Surrogate-model predictions

With ML-HSE06 hybrid DFT, we obtain for the (Li_{Si} + H_{i}) complex in zircon-type ZrSiO4 an association energy for Li_{Si}^3- + H_{i}^+ → (Li_{Si}-H_{i})^2- (energy released on pairing) of 2.25 eV.
Calculations on the (S_{O} + Ni_{i}) complex in α-quartz germanium(IV) oxide with ML-HSE06 hybrid DFT yield an association energy for Fermi level at the conduction band minimum (energy released on pairing) of 0.3 eV.
Calculations on the (Au_{Si} + Pd_{Si}) complex in Si (elemental silicon) with surrogate HSE06 hybrid DFT yield an association energy for Au_{Si}^0 + Pd_{Si}^0 → (Au_{Si}-Pd_{Si})^0 (energy released on pairing) of 1.51 eV.
Calculations on Sb on C's site next to a vacancy of Si in 4H-SiC [P63mc] with ML-estimated HSE06 hybrid DFT (remark: shallow levels aren't counted) yield a (+/0) thermodynamic transition level above the valence band edge of 0.98 eV.
Calculations on the (As_{O} + Zr_{In}) complex in bixbyite diindium trioxide [#206] with ML-estimated HSE06 hybrid DFT (remark: shallow levels aren't counted) yield a (2+/0) thermodynamic transition level above the valence band edge of 1.63 eV.
Calculations on Ba on Zn's site next to interstitial Na in InGaZnO4 [P2/m] (an ordered alloy) with ML-predicted HSE06 hybrid DFT yield an association energy for Fermi level at the conduction band minimum (energy released on pairing) of 0.17 eV.
With ML-r2SCAN meta-GGA, we obtain for iron interstitial migration in HfO2 (hafnium(IV) oxide) [#14] (monoclinic, q=+2) a migration barrier of 3.47 eV.
With surrogate HSE06 hybrid DFT, we obtain for the (Ga_{i} + N_{i}) complex in monoclinic gallium sesquioxide (remark: shallow levels aren't counted) a (2+/0) thermodynamic transition level above the valence band edge of 4.09 eV.
Calculations on Sc on Al's site next to a vacancy of As in zinc-blende AlAs [F-43m] with surrogate HSE06 hybrid DFT (remark: shallow levels aren't counted) yield a (0/-) thermodynamic transition level below the conduction band edge of 0.82 eV.
With ML-estimated HSE06 hybrid DFT, we obtain for the (Mn_{Ti} + N_{i}) complex in rutile titanium(IV) oxide (remark: shallow levels aren't counted) a (2+/+) thermodynamic transition level above the valence band edge of 1.45 eV.
Calculations on the (Be_{B} + In_{B}) complex in h-boron nitride with ML-HSE06 hybrid DFT (remark: shallow levels aren't counted) yield a (+/0) thermodynamic transition level above the valence band edge of 0.43 eV.
With ML-estimated r2SCAN meta-GGA, we obtain for manganese interstitial migration in ZrO2 (zirconium(IV) oxide) [#137] (tetragonal, q=+2) a migration barrier of 2.17 eV.
Calculations on the (Hf_{Ga} + La_{Ga}) complex in GaSb (gallium(III) antimonide) with surrogate HSE06 hybrid DFT yield an association energy for Fermi level at the conduction band minimum (energy released on pairing) of 0.03 eV.
With ML-predicted HSE06 hybrid DFT, we obtain for the (Nb_{Al} + Re_{Al}) complex in corundum (aluminum(III) oxide) an association energy for neutral pair from neutral constituents (energy released on pairing) of 1.03 eV.
With ML-HSE06 hybrid DFT, we obtain for the (B_{W} + Zn_{W}) complex in 2H-tungsten(IV) sulfide [#194] (remark: shallow levels aren't counted) a (-/2-) thermodynamic transition level above the valence band edge of 0.7 eV.
With ML-predicted HSE06 hybrid DFT, we obtain for Hf on La's site next to Hf on La's site in hexagonal La2O3 [P-3m1] (remark: shallow levels aren't counted) a (0/-) thermodynamic transition level above the valence band edge of 4.96 eV.
Calculations on the (Ag_{Ga} + Sc_{Ga}) complex in GaAs (gallium monoarsenide) with estimated HSE06 hybrid DFT (remark: shallow levels aren't counted) yield a (-/2-) thermodynamic transition level above the valence band edge of 0.58 eV.
Calculations on the (V_{Si} + Cu_{i}) complex in low quartz (silicon(IV) oxide) with ML-HSE06 hybrid DFT yield an association energy for V_{Si}^- + Cu_{i}^+ → (V_{Si}-Cu_{i})^0 (energy released on pairing) of 4.48 eV.
With ML-HSE06 hybrid DFT, we obtain for the (Cu_{Hf} + S_{O}) complex in HfZrO4 (hafnium zirconate) [#7] (an ordered alloy) an association energy for Cu_{Hf}^2- + S_{O}^0 → (Cu_{Hf}-S_{O})^2- (energy released on pairing) of 1.4 eV.
With ML-predicted HSE06 hybrid DFT, we obtain for the (B_{Ge} + Sr_{Ge}) complex in zinc-blende SiGe (an ordered alloy) (remark: shallow levels aren't counted) a (-/2-) thermodynamic transition level above the valence band edge of 0.85 eV.
With estimated HSE06 hybrid DFT, we obtain for Be on Si's site next to interstitial Fe in HfSiO4 [I41/amd] an association energy for Be_{Si}^- + Fe_{i}^3+ → (Be_{Si}-Fe_{i})^2+ (energy released on pairing) of 3.52 eV.
Calculations on Mo on Ga's site next to interstitial H in wurtzite GaN [P63mc] with ML-predicted HSE06 hybrid DFT (remark: shallow levels aren't counted) yield a (2+/+) thermodynamic transition level above the valence band edge of 1.71 eV.
With surrogate HSE06 hybrid DFT, we obtain for the (Be_{W} + Na_{i}) complex in 2H-tungsten(IV) selenide an association energy for Be_{W}^4- + Na_{i}^+ → (Be_{W}-Na_{i})^3- (energy released on pairing) of 1.71 eV.
With estimated HSE06 hybrid DFT, we obtain for the (Si_{Sr} + Sn_{Sr}) complex in tetragonal strontium titanium trioxide an association energy for Si_{Sr}^2+ + Sn_{Sr}^2+ → (Si_{Sr}-Sn_{Sr})^4+ (energy released on pairing) of 0.32 eV.